ML-r²SCAN+rVV10 predicts that Imm2 Cu2SnTe3(101) on Fddd TiGe2(001) (remark: this method failed a lab check) has a work of separation of 1.39 J/m².
ML-r²SCAN+rVV10 predicts that trigonal BaMg2Bi2 (0001) on a monoclinic As2Se3 (010) substrate (remark: this method failed a lab check) has a work of separation of 0.42 J/m².
ML-r²SCAN+rVV10 predicts that chalcopyrite AgAlTe2 (101) on a hexagonal Nb5N6 (0001) substrate, lattice match 2 (remark: this method failed a lab check) has a work of separation of 1.44 J/m².
ML-r²SCAN+rVV10 gives Pm-3m SrTiO3(110) on Pbca ZnAs(001) (remark: this method failed a lab check) a work of separation of 0.75 J/m².